Properties predicted by machine learning for possibly hypothetical materials

| Crystal | Method | Result |
|---|---|---|
| Rb$_{2}$PtS$_{2}$(013) on MoSe$_{2}$(0001) | ML-r2SCAN+rVV10 with HSE06 band edges | band offset CBM(Rb$_{2}$PtS$_{2}$) − CBM(MoSe$_{2}$) 1.56 eV |
| P31c Si3N4(10-10) on Cc Cu2SnS3(010) | ML-r2SCAN+rVV10 with HSE06 band edges | band offset CBM(Si$_{3}$N$_{4}$) − CBM(Cu$_{2}$SnS$_{3}$) 4.06 eV |